{"formula": "amorphous SiO2/HfO2 with a mixed-oxide dipole layer (50% Ta, 50% Sr)", "xc": "ML-DFT-r2SCAN", "remark": "a learned potential made the glass; this method failed a lab check; the HfO2 is largely crystalline", "threshold voltage shift [V]": -0.656}
{"formula": "amorphous SiO2/HfO2 with a mixed-oxide dipole layer (75% Y, 25% Nb)", "xc": "ML-DFT-r2SCAN", "remark": "a learned potential made the glass; this method failed a lab check; the HfO2 is largely crystalline", "threshold voltage shift [V]": -0.284}
{"formula": "amorphous SiO2/HfO2 with an oxide layer of Rb", "xc": "ML-DFT-r2SCAN", "remark": "a learned potential made the glass; this method failed a lab check; the HfO2 is largely crystalline", "threshold voltage shift [V]": -2.192}
{"formula": "amorphous SiO2/HfO2 with a mixed-oxide dipole layer (50% Ga, 50% Sr)", "xc": "ML-DFT-r2SCAN", "remark": "a learned potential made the glass; this method failed a lab check; the HfO2 is largely crystalline", "threshold voltage shift [V]": -0.619}
{"formula": "amorphous SiO2/HfO2 with a mixed-oxide dipole layer (75% Sn, 25% Ho)", "xc": "ML-DFT-r2SCAN", "remark": "a learned potential made the glass; this method failed a lab check; the HfO2 is largely crystalline", "threshold voltage shift [V]": -0.090}
{"formula": "amorphous SiO2/HfO2 with a mixed-oxide dipole layer (75% Ac, 25% Al)", "xc": "ML-DFT-r2SCAN", "remark": "a learned potential made the glass; this method failed a lab check; the HfO2 is largely crystalline", "threshold voltage shift [V]": -0.480}
{"formula": "amorphous SiO2/HfO2 with an oxide layer of 75% W and 25% Sc", "xc": "ML-DFT-r2SCAN", "remark": "a learned potential made the glass; this method failed a lab check; the HfO2 is largely crystalline", "threshold voltage shift [V]": -0.156}
{"formula": "amorphous SiO2/HfO2 with a mixed-oxide dipole layer (75% V, 25% Na)", "xc": "ML-DFT-r2SCAN", "remark": "a learned potential made the glass; this method failed a lab check; the HfO2 is largely crystalline", "threshold voltage shift [V]": -0.726}
{"formula": "amorphous SiO2/HfO2 with a mixed-oxide dipole layer (75% Al, 25% Na)", "xc": "ML-DFT-r2SCAN", "remark": "a learned potential made the glass; this method failed a lab check; the HfO2 is largely crystalline", "threshold voltage shift [V]": -0.460}
{"formula": "amorphous SiO2/HfO2 with an oxide layer of 50% Ba and 50% Ca", "xc": "ML-DFT-r2SCAN", "remark": "a learned potential made the glass; this method failed a lab check; the HfO2 is largely crystalline", "threshold voltage shift [V]": -1.181}
{"formula": "amorphous SiO2/HfO2 with a mixed-oxide dipole layer (75% Pb, 25% Mg)", "xc": "ML-DFT-r2SCAN", "remark": "a learned potential made the glass; this method failed a lab check; the HfO2 is largely crystalline", "threshold voltage shift [V]": -0.817}
{"formula": "amorphous SiO2/HfO2 with a mixed-oxide dipole layer (75% V, 25% B)", "xc": "ML-DFT-r2SCAN", "remark": "a learned potential made the glass; this method failed a lab check; the HfO2 is largely crystalline", "threshold voltage shift [V]": -0.206}
{"formula": "amorphous SiO2/HfO2 with a mixed-oxide dipole layer (75% U, 25% Na)", "xc": "ML-DFT-r2SCAN", "remark": "a learned potential made the glass; this method failed a lab check; the HfO2 is largely crystalline", "threshold voltage shift [V]": -0.522}
{"formula": "stack with a mixed oxide of dysprosium (50%) and gadolinium (50%) between amorphous SiO2 and amorphous HfO2 at a coverage of 10.9×10¹⁴ cations/cm²", "xc": "ML-DFT-r2SCAN", "remark": "a learned potential made the glass; this method failed a lab check; the HfO2 is largely crystalline", "threshold voltage shift [V]": -0.416}
{"formula": "amorphous SiO2/HfO2 with a mixed-oxide dipole layer (50% Al, 50% Hg)", "xc": "ML-DFT-r2SCAN", "remark": "a learned potential made the glass; this method failed a lab check; the HfO2 is largely crystalline", "threshold voltage shift [V]": -0.457}
{"formula": "amorphous SiO2/HfO2 with a mixed-oxide dipole layer (50% Nb, 50% P)", "xc": "ML-DFT-r2SCAN", "remark": "a learned potential made the glass; this method failed a lab check; the HfO2 is largely crystalline", "threshold voltage shift [V]": -0.383}
{"formula": "amorphous SiO2/HfO2 with a mixed-oxide dipole layer (75% Lu, 25% Ca)", "xc": "ML-DFT-r2SCAN", "remark": "a learned potential made the glass; this method failed a lab check; the HfO2 is largely crystalline", "threshold voltage shift [V]": -0.420}
{"formula": "amorphous SiO2/HfO2 with an oxide layer of 75% Ga and 25% Tc", "xc": "ML-DFT-r2SCAN", "remark": "a learned potential made the glass; this method failed a lab check; the HfO2 is largely crystalline", "threshold voltage shift [V]": 0.019}
{"formula": "amorphous SiO2/HfO2 with a mixed-oxide dipole layer (75% Nb, 25% Ti)", "xc": "ML-DFT-r2SCAN", "remark": "a learned potential made the glass; this method failed a lab check; the HfO2 is largely crystalline", "threshold voltage shift [V]": -0.199}
{"formula": "amorphous SiO2/HfO2 with a mixed-oxide dipole layer (75% Yb, 25% Zr)", "xc": "ML-DFT-r2SCAN", "remark": "a learned potential made the glass; this method failed a lab check; the HfO2 is largely crystalline", "threshold voltage shift [V]": -0.199}
{"formula": "amorphous SiO2/HfO2 with an oxide layer of 75% Zr and 25% Gd", "xc": "ML-DFT-r2SCAN", "remark": "a learned potential made the glass; this method failed a lab check; the HfO2 is largely crystalline", "threshold voltage shift [V]": -0.167}
{"formula": "amorphous SiO2/HfO2 with a mixed-oxide dipole layer (75% Mg, 25% Po)", "xc": "ML-DFT-r2SCAN", "remark": "a learned potential made the glass; this method failed a lab check; the HfO2 is largely crystalline", "threshold voltage shift [V]": -0.640}
{"formula": "stack with a mixed oxide of gallium (50%) and scandium (50%) between amorphous SiO2 and amorphous HfO2 at a coverage of 3.6×10¹⁴ cations/cm²", "xc": "ML-DFT-r2SCAN", "remark": "a learned potential made the glass; this method failed a lab check; the HfO2 is largely crystalline", "threshold voltage shift [V]": -0.034}
{"formula": "amorphous SiO2/HfO2 with a mixed-oxide dipole layer (75% P, 25% Sc)", "xc": "ML-DFT-r2SCAN", "remark": "a learned potential made the glass; this method failed a lab check; the HfO2 is largely crystalline", "threshold voltage shift [V]": -0.395}